Machine-learning estimates for known or invented materials (not first-principles results)

[ML-r2SCAN+rVV10] P3SO2F in P2_12_12_1, No. 19: shear modulus = 7.3 GPa
[ML-r2SCAN+rVV10] Y18Te7Pd4 in P4_2/mnm, No. 136: shear modulus = 34.3 GPa
[ML-r²SCAN] Ho4Si2NiRh15 in P-6m2: shear modulus = 72 GPa
[ML-r²SCAN] Si6InGa2 in R-3m, No. 166: shear modulus = 43.9 GPa
[ML-r²SCAN] NaTl7U2O10 in Pm: shear modulus = 16.3 GPa
[ML-r²SCAN] Ba2RuPt2O7 in R-3m: shear modulus = 42.7 GPa
[ML-r2SCAN+rVV10] C10H6CoN6NaO8 in P-1, No. 2: shear modulus = 9.9 GPa
[ML-r2SCAN+rVV10] Cd2Ge3Te2Se4 in I-4m2, No. 119: shear modulus = 14.2 GPa